Estimated by a model fitted to DFT

o-HfO2 [Pca21, orthorhombic], complex formed by a substitutional Al impurity at the Hf site and an O interstitial; estimated hybrid DFT (HSE06) (remark: shallow levels aren't counted); E(+1/0) - E_VBM 1.35 eV
monoclinic ZrO2 [P21/c, monoclinic], complex formed by a substitutional Be impurity at the Zr site and a substitutional Zn impurity at the Zr site; ML-estimated hybrid DFT (HSE06); binding energy E_b for Be_Zr^× + Zn_Zr^× → (Be_Zr-Zn_Zr)^× (positive means attraction) 1.51 eV
alpha-quartz SiO2 [P3221], C on O's site next to Nb on Si's site; estimated hybrid DFT (HSE06); binding energy E_b for C_O^• + Nb_Si^• → (C_O-Nb_Si)^•• (positive means attraction) 0.31 eV
α-Al2O3 [R-3c, rhombohedral], complex formed by a substitutional C impurity at the Al site and a substitutional Na impurity at the Al site; ML-predicted hybrid DFT (HSE06); binding energy E_b for C_Al′′′ + Na_Al′′ → (C_Al-Na_Al)′′′′′ (positive means attraction) -1.42 eV
BN [F-43m], Si on B's site next to Sn on B's site; ML-estimated hybrid DFT (HSE06) (remark: shallow levels aren't counted); E(+2/0) - E_VBM 4.3 eV
3C-SiC, H–vacancy pair moving on the C sublattice, 1- charge state; ML-predicted hybrid DFT (HSE06); migration barrier 3.18 eV
A-La2O3, complex formed by a substitutional Al impurity at the La site and a substitutional Sb impurity at the La site; ML-predicted hybrid DFT (HSE06); binding energy E_b for Al_La^• + Sb_La^•• → (Al_La-Sb_La)^••• (positive means attraction) 0.15 eV
β-Si3N4 [P63/m], Hf on Si's site next to Te on N's site; estimated hybrid DFT (HSE06); binding energy E_b for Hf_Si^× + Te_N′ → (Hf_Si-Te_N)′ (positive means attraction) 1.74 eV
zinc blende GaAs [F-43m, cubic], complex formed by a substitutional Sn impurity at the Ga site and a Mn interstitial; surrogate hybrid DFT (HSE06); binding energy E_b for Fermi energy at mid-gap (positive means attraction) -0.14 eV
c-Si, complex formed by P at a substitutional site and Pd at a substitutional site; surrogate hybrid DFT (HSE06) (remark: shallow levels aren't counted); E(0/−1) - E_VBM 1.01 eV
wurtzite GaN [P63mc], Be on Ga's site next to Se on N's site; ML-hybrid DFT (HSE06); binding energy E_b for Fermi energy at mid-gap (positive means attraction) 1.24 eV
diamond-cubic Ge [Fd-3m], interstitial Cr next to interstitial F; ML-predicted hybrid DFT (HSE06); binding energy E_b for Fermi energy at the conduction band edge (positive means attraction) 0.64 eV
α-quartz GeO2 [P3121, trigonal], complex formed by a substitutional Ca impurity at the Ge site and a substitutional Ti impurity at the Ge site; estimated hybrid DFT (HSE06); binding energy E_b for Ca_Ge^• + Ti_Ge^× → (Ca_Ge-Ti_Ge)^• (positive means attraction) 0.82 eV
InGaZnO4 [P2/m], As on O's site next to Ge on In's site, an ordered alloy; ML-estimated hybrid DFT (HSE06) (remark: shallow levels aren't counted); E(+1/0) - E_VBM 1.82 eV